ML-r2SCAN gives the (0 1 1) Sc₃Pt₄Ge₄ surface in Immm a work function of 3.91 eV.